- PaTa4TiS6 in P4/mmm: ML-r2SCAN+rVV10 shear modulus of elasticity 91 GPa